Task: estimate the ML-r2SCAN result for Ba2Rh3PdAu4 [P-4m2].
Answer: plasma energy ħω_p 2.84 eV

Task: estimate the ML-r2SCAN result for Hf48P16CN7 [#65].
Answer: plasma energy ħω_p 2.17 eV

Task: estimate the ML-r2SCAN+rVV10 result for La6BiAs2Te3 [#12].
Answer: plasma energy ħω_p 3.00 eV

Task: estimate the ML-r2SCAN result for Ti2MoGeC [#63].
Answer: plasma energy ħω_p 3.17 eV